Learned estimates of DFT results for real and hypothetical materials

Task: estimate the ML-r2SCAN meta-GGA result for RuSi5 (I4/mcm).
Answer: plasma frequency 2.17 eV

Task: estimate the ML-r2SCAN+rVV10 with HSE06 band edges result for a hexagonal Co (10-10) contact on SrTiO3 (100) (remark: this method failed a lab check).
Answer: electron barrier 0.44 eV

Task: estimate the ML-r2SCAN meta-GGA result for the VSi2/InAlAs2 (001) metal-semiconductor junction.
Answer: interface energy 1.68 J/m²

Task: estimate the ML-r2SCAN+rVV10 result for amorphous La60Hf40 oxide (remark: a learned potential made the glass).
Answer: Young's modulus 97 GPa